Mg3In2Cl8 (space group C2/m, No. 12) was studied in ML-evGW0, where its predicted band gap equals 6.00 eV.